Estimates, from a fitted model

compound | ML-estimated phonon thermal conductivity [W/m·K]
VSi4 (Pnnm, #58), 14.1
Cr2Cu2Mg2Te5, 1.33
BeCu2SnSe3.97S0.03, 4.12
BaAg2Te2 (Pnma, #62), 0.425
EuNi2GeTe4, 1.30
SnTe2 (P-3m1), 1.70
Ag3SnAs7 (P21/m, #11), 0.92